Output of a DFT surrogate for possibly hypothetical materials:

orthorhombic Ag9Al2Ta3Se9S6 (Aea2)
functional: ML-DD-r2SCANH with spin-orbit coupling
predicted E_gap: 2.58 eV